Machine-learning estimates, not calculations

- TaN (101̄1) [P6̄2m] deposited on Ta₃B₂ (110) [P4/mbm]: ML-estimated r²SCAN+rVV10 work of separation per unit area 4.57 J/m2
- RbNdO₂ (101̄4) [R3̄m] deposited on AlSb (110) [F4̄3m]: ML-estimated r²SCAN+rVV10 work of separation per unit area 0.65 J/m2
- ZrTe₂ (0001) [P3̄m1] deposited on Th₃N₄ (011̄5) [R3̄m]: ML-estimated r²SCAN+rVV10 (remark: this method failed a lab check: work of separation) work of separation per unit area 0.72 J/m2
- P63/mmc SrIn2P2(0001) on P-421m BaSe3(101): ML-estimated r²SCAN+rVV10 work of separation per unit area 1.03 J/m2
- P63/mmc Ti2AlN(0001) on Fm-3m Na2Te(110): ML-estimated r²SCAN+rVV10 (remark: this method failed a lab check: work of separation) work of separation per unit area 1.38 J/m2
- P63/mmc WB2(0001) on P63mc ZnS(0001)B: ML-estimated r²SCAN+rVV10 (remark: this method failed a lab check: work of separation) work of separation per unit area 2.67 J/m2
- Ga(010) on LaAlO3(11−20) (rhombohedral perovskite structure): ML-estimated r²SCAN+rVV10 (remark: this method failed a lab check: a work of adhesion's change between two substrates) interface separation energy 1.02 J/m2
- TaS₂ (0001) [P6₃/mmc] deposited on SrRuO₃ (010) [Pnma]: ML-estimated r²SCAN+rVV10 work of separation per unit area 1.13 J/m2
- Pm-3m SrMnO3(111) on Fm-3m K2Se(111): ML-estimated r²SCAN+rVV10 work of separation per unit area 0.96 J/m2
- InTe (100) [Fm3̄m] deposited on SmRh (111) [Pm3̄m]: ML-estimated r²SCAN+rVV10 work of separation per unit area 1.99 J/m2
- TiH₂ (101) [I4/mmm] deposited on TiRu (110) [Pm3̄m]: ML-estimated r²SCAN+rVV10 work of separation per unit area 3.32 J/m2
- Al₃Sc (111) in contact with HfSi₂ (101): ML-estimated r²SCAN+rVV10 (remark: this method has passed no lab check, and failed one on pairs that react) interface separation energy 2.29 J/m2
- Hf₅Ge₃ (101̄1) [P6₃/mcm] deposited on PtSe₂ (0001) [P3̄m1]: ML-estimated r²SCAN+rVV10 work of separation per unit area 2.13 J/m2
- Ir (001) in contact with NbSi₂ (0001): ML-estimated r²SCAN+rVV10 (remark: this method has passed no lab check, and failed one on pairs that react) interface separation energy 5.42 J/m2
- AuSn₄ (001) [Ccce] deposited on Th₃N₄ (0001) [R3̄m]: ML-estimated r²SCAN+rVV10 (remark: this method failed a lab check: work of separation) work of separation per unit area 1.01 J/m2
- Gd₂BiO₂ (101) [I4/mmm] deposited on MgTiO₃ (011̄2) [R3̄]: ML-estimated r²SCAN+rVV10 (remark: this method failed a lab check: work of separation) work of separation per unit area 1.56 J/m2